Properties predicted by machine learning for real and hypothetical materials (not calculations)

When Ca5ScGe3 (No. 66) is calculated with ML-DFT (r2SCAN), the ΔHf is -0.68 eV/atom.
When amorphous 63Ta2O5–20Al2O3–17La2O3 (mol%) is calculated with ML-DFT (r2SCAN) (remark: a learned potential made the glass), the predicted band gap Eg including band-tail states is 3.82 eV.
We ran ML-r²SCAN+rVV10 on C10H17NO (No. 2) and found that its effective mass of electrons is 5.2 m0.
We ran ML-r²SCAN+rVV10 on a stack of two VBr2 monolayers (remark: this method failed a lab check) and found that its ideal work of separation is 0.205 J/m².